# Machine-learning estimates (not first-principles results)

formula & space group & case & theory & remark & result \\
\hline
amorphous Co78C22 (at.%, ρ = 1.971 g/cm³) & - & - & ML-r2SCAN+rVV10 & a learned potential made the glass & Young's modulus of elasticity 170 GPa \\
Hf1 N2 Pb1 & P-3m1 & vacancy on the Pb sublattice & ML-r2SCAN with HSE06 band edges & further charges may be stable & transition level ε(+/0) measured from the VBM 0.1 eV \\